Surrogate-model predictions

Calculations on interstitial C complexed with O-site Cl in β-gallium(III) oxide [C2/m, no. 12] with ML-HSE06 yield a binding energy of the complex (positive if bound) for E_F at midgap of -1 eV.
With ML-predicted HSE06, we obtain for interstitial O complexed with Si-site N in zinc-blende SiGe (ordered alloy structure) a binding energy of the complex (positive if bound) for (N(Si)-Oᵢ)× formed from N(Si)× + Oᵢ× of 0.68 eV.
Calculations on diffusion of the P(O)-v(O) complex in STO (SrTiO₃) [I4/mcm, no. 140] (tetragonal, singly positive) with ML-predicted r2SCAN yield a migration barrier of 1.32 eV.
Calculations on a vacancy of Ge next to interstitial Li in α-quartz GeO2 [P3121] with ML-predicted HSE06 yield a binding energy of the complex (positive if bound) for (v(Ge)-Liᵢ)× formed from v(Ge)′ + Liᵢ• of 2.32 eV.